A machine-learned model estimated all of the following values to approximate the stated functional; they are not calculations or measurements. Some random noise has been added.

Surrogate r2SCAN bulk-to-interface segregation energy for Cl at an interstitial site placed at the amorphous In0.9P0.1O1.6-on-Si(001) interface (remark: an idealized interface; a learned potential made the glass): -5.0 eV.
The pair binding energy (energy of the isolated neutral defects minus that of the neutral pair) that surrogate HSE06 assigns to an extra Co atom between lattice sites paired with an extra Ni atom between lattice sites at nearest-neighbour distance in Si is 0.93 eV.
In this work, the relaxed separation work for NiAl(110) on CrB-type TaB(111) with a sheet density of 9.0e14 O atoms per cm² trapped beneath the film (remark: this method has passed no lab check, and failed one on pairs that react) at the surrogate r2SCAN+rVV10 level is about 1.7 J/m².
The surrogate r2SCAN+rVV10 functional places the relaxed separation work (lower of the values for leaving the impurity on the film or on the substrate) for Nb(110)/LiYF4(101) (scheelite structure) with H at 3.3 atoms per nm² between film and substrate (remark: this method failed a lab check: a work of adhesion's change between two substrates) at 0.8 J/m2.
This section concerns Be on Si(110) with Te substituting for Si at the interface (remark: an idealized interface), whose bulk-to-interface segregation energy in surrogate r2SCAN is -1.1 eV.
